Task: estimate the ML-r²SCAN result for Sr4Mg6Ga25Cu30 [Pm-3, No. 200].
Answer: formation energy from the elements -0.22 eV per atom

Task: estimate the ML-r2SCAN+rVV10 result for a dilute Ir solute in C [P63/mmc].
Answer: enthalpy of dissolution of the solute from its elemental form 5.61 eV

Task: estimate the ML-r2SCAN+rVV10 with HSE06 band edges result for NaBiO3(0001) (R-3) grown on ZnGeAs2(110) (I-42d).
Answer: valence-band offset (NaBiO3 minus ZnGeAs2) -2.41 eV

Task: estimate the ML-r²SCAN result for Ca2PbN2 [P42/mbc].
Answer: predicted bandgap 0.00 eV

Task: estimate the ML-r²SCAN result for the interchange of one N atom and one Nb atom in Hf3NbN4 [Pm-3m, No. 221] (charge: 0).
Answer: site-exchange energy for two neighboring atoms 8.89 eV

Q: What does ML-r²SCAN give for neutral V_{O} in Ba4SrNb3O12 [Im-3m, No. 229] (O-rich regime)?
A: The defect formation energy is 6.14 eV.

Q: What does ML-r²SCAN give for a (110)-oriented BaLaAlTiO6 surface [P4mm, No. 99] (from the bulk band edges)?
A: The VBM depth below vacuum is 6.06 eV.

Task: estimate the ML-r²SCAN result for a (110)-oriented Cu4Al surface [P2_13, No. 198].
Answer: vacuum work function 4.52 eV

Task: estimate the ML-HSE06 result for Se42Ge20Sb18Te11Si9 glass (remark: a learned potential made the glass).
Answer: predicted band gap (tail states excluded) 1.75 eV

Q: What does ML-r2SCAN+rVV10 give for amorphous La48Bi32Al20 oxide (remark: a learned potential made the glass)?
A: The formation energy is -2.86 eV per atom.

Task: estimate the ML-r²SCAN result for a Zr2Ga/α-Ga2O3(0001) Schottky junction.
Answer: interfacial energy σ -3.45 J/m^2

Q: What does ML-GW (G₀W₀@r2SCAN) give for ZnGaAlSiN4 [Pc, No. 7]?
A: The predicted bandgap is 5.12 eV.

Task: estimate the ML-r²SCAN result for a (101)-oriented MnZrSi2 surface [P2_1, No. 4].
Answer: γ_surf 1.84 J/m^2

Q: What does ML-r2SCAN with hybrid band edges give for an In2AsP channel with an a-Al0.8Ge0.2O1.6 dielectric (remark: a learned potential made the glass; this method failed a lab check)?
A: The conduction band offset (Al0.8Ge0.2O1.6 relative to In2AsP) is 2.74 eV.

Q: What does ML-r²SCAN give for Cu2BS3 [Fdd2]?
A: The compression modulus is 104 GPa.

Task: estimate the ML-r2SCAN+D3 result for Te78Ge17Se5 glass (remark: a learned potential made the glass).
Answer: formation energy 0.07 eV per atom

Task: estimate the ML-r²SCAN result for MnZrO4 [I41md] (at 300 K).
Answer: lattice thermal conductivity without isotope scattering 9.6 W/mK

Q: What does ML-r2SCAN+rVV10 with HSE06 band edges give for Mn_{Rh} in CuGa2RhS5 [Pc, No. 7] (remark: further charges may be stable)?
A: The trap level Et − Ev (0/-1) is 0.87 eV.

Task: estimate the ML-r²SCAN result for Zn on C's site in SiC [P63mc] (remark: further charges may be stable).
Answer: trap level Et − Ev (+1/0) 1.35 eV

Task: estimate the ML-r2SCAN+rVV10 result for GePO3F [P2_1/c, No. 14].
Answer: average electron effective mass 1.03 m₀

Q: What does ML-PBEsol give for Y2Mn7Co2Si8 [I-4m2, No. 119]?
A: The room-temperature resistivity is 121 micro-ohm cm.

Q: What does ML-r²SCAN give for Cu3AgB4Ir2Pd6 [P-62m, No. 189]?
A: The shear modulus of elasticity is 64 GPa.

Task: estimate the ML-r2SCAN+rVV10 with HSE06 band edges result for a film of Al3Sc(111) on polar orthorhombic hafnia-structured HfO2(100).
Answer: Ec − EF at the interface 1.63 eV

Q: What does ML-r²SCAN give for a TiGa3/InGaAs2(001) Schottky junction?
A: The interfacial energy σ is 0.92 J/m^2.

Task: estimate the ML-r²SCAN result for RbPH2 [C2/c, No. 15].
Answer: average electron effective mass 0.54 m₀

Q: What does ML-r2SCAN with HSE06 band edges give for C_{N} in Sr2CrN3 [P-1, No. 2] (remark: further charges may be stable)?
A: The trap level Et − Ev (0/-1) is 1.30 eV.

Q: What does ML-HSE06 give for a (110)-oriented Al2Sn2O7 surface [C2/c, No. 15] (from the bulk band edges)?
A: The VBM depth below vacuum is 8.32 eV.

Task: estimate the ML-r²SCAN result for the (010) surface of MgIn2SnN4 [Pc].
Answer: NH3 adsorption energy (r2SCAN) -1.37 eV

Task: estimate the ML-r2SCAN with HSE06 band edges result for Pt2Ge on InGaAs2(001) (remark: this method failed a lab check).
Answer: Ec − EF at the interface 0.06 eV

Task: estimate the ML-HSEsol result for ZnSnP2 [Cmcm].
Answer: ε(0) 12.9

Q: What does ML-r2SCAN+U+rVV10 give for RbNpCl6 [R-3c]?
A: The hole effective mass is 12.6 m₀.

Q: What does ML-r²SCAN give for Hf4BZn [P4/mmm, No. 123]?
A: The ħω_p is 3.63 eV.